ML-DFT (r2SCAN) predicts that ZnBiO2I [Cmcm] has an ionic permittivity of 16.9.